Estimated by a model fitted to DFT

Within surrogate r²SCAN+rVV10, the interface between Ce (001) and rock salt-type TiN (110) (remark: this method has passed no lab check, and failed one on pairs that react) is found to have a reversible work per unit area to separate the interface into two free surfaces of 3.43 J/m².
Within surrogate r²SCAN+rVV10, I4/mcm V5Si3(110) on F-43m CdTe(110) (remark: this method failed a lab check: work of separation) is found to have a work per unit area to separate the interface into two free surfaces of 1.96 J/m².
Within surrogate r²SCAN+rVV10, tetragonal Ti5Se4 (100) on a fcc Au (100) substrate is found to have a work per unit area to separate the interface into two free surfaces of 1.29 J/m².
CsCl-type YbIn (100) on a hexagonal NiSb (10-10) substrate was studied in surrogate r²SCAN+rVV10, where its work per unit area to separate the interface into two free surfaces equals 2 J/m².
Pm-3m CoGa(111) on Pbcn W2C(101) was studied in surrogate r²SCAN+rVV10, where its work per unit area to separate the interface into two free surfaces equals 5 J/m².
Within surrogate r²SCAN+rVV10, Pnna GeAsSe(001) on Fm-3m CdO(100) is found to have a work per unit area to separate the interface into two free surfaces of 0.4 J/m².
Fm-3m Ca(100) on Pbam PbZrO3(001) was studied in surrogate r²SCAN+rVV10 (remark: this method failed a lab check: work of separation), where its work per unit area to separate the interface into two free surfaces equals 1.5 J/m².
orthorhombic Cu2GeTe3 (121) on a hcp Os (0001) substrate was studied in surrogate r²SCAN+rVV10, where its work per unit area to separate the interface into two free surfaces equals 2.5 J/m².
hexagonal WC (10-10) on a perovskite Ti3AlC (100) substrate was studied in surrogate r²SCAN+rVV10, where its work per unit area to separate the interface into two free surfaces equals 4.64 J/m².
Within surrogate r²SCAN+rVV10, δ-Ni2Si (001) on a hexagonal Pt2Ge (11-21) substrate is found to have a work per unit area to separate the interface into two free surfaces of 3.24 J/m².
rhombohedral PdCoO2 (01-15) on a L12 NbRh3 (100) substrate was studied in surrogate r²SCAN+rVV10, where its work per unit area to separate the interface into two free surfaces equals 3.86 J/m².
P-3m1 Ge2As2Te5(0001) on I41/amd CaCrO4(101) was studied in surrogate r²SCAN+rVV10, where its work per unit area to separate the interface into two free surfaces equals 0.31 J/m².